formula	symmetry	case	functional	κ<sub>L</sub> (isotopically pure) [W/m·K]
Nd4P2Te3	C2	at 300 K	ML-r2SCAN+rVV10	2.61